Surrogate-model predictions for known or invented materials (not calculations)

- InScPbCl6 in P312, no. 149: ML-r2SCAN+rVV10 m_e* 7 m_0
- P63/mmc Ti2AlN(0001) on Fd-3m ZnGa2O4(110): ML-r2SCAN+rVV10 with HSE06 band edges (remark: this method failed a lab check) electron barrier height 0.4 eV
- Al5C3N (0001) (P6_3/mmc) deposited on SiO2 (10-10) (P3_221): ML-r2SCAN+rVV10 with HSE06 band edges E_v(Al5C3N) - E_v(SiO2) 3.3 eV
- glassy 93SnO2–7Al2O3 (mol%): ML-r2SCAN+rVV10 (remark: a learned potential made the glass) energy of formation -1.9 eV/atom
- SnIn2Li2Se6 (110) surface in Cc, no. 9: ML-r2SCAN+rVV10 E_surf 0.4 J m⁻²
- magnesium selenide in Fm-3m, no. 225, Li_Mg: ML-r2SCAN with HSE06 band edges (remark: further charges may be stable) (−1/0) acceptor level above the valence band 0.2 eV
- Al(111) on La2SiO5(100) (X1 oxyorthosilicate structure): ML-r2SCAN+rVV10 with HSE06 band edges electron barrier height 1.9 eV
- silver antimony sulfide in P4/mmm, no. 123: ML-r2SCAN+rVV10 compression modulus 77 GPa
- a-Al2O3 covered by V3Ni: ML-DFT (r2SCAN) (remark: a learned potential made the glass) unrelaxed interfacial separation energy per unit area 2.5 J m⁻²
- Os3In2Na6O13 (001) surface in I4/mmm, no. 139: ML-DFT (r2SCAN) E_surf 0.6 J m⁻²
- Ho5Y3I7BrO8 in P2_1, no. 4: ML-DFT (r2SCAN) electronic dielectric permittivity ε_el (r2SCAN meta-GGA) 4.1
- Sr3V2O8 (0001) (R-3m) contacted by TiRu (111) (Pm-3m): ML-r2SCAN+rVV10 with HSE06 band edges (remark: this method failed a lab check) electron barrier height 0.5 eV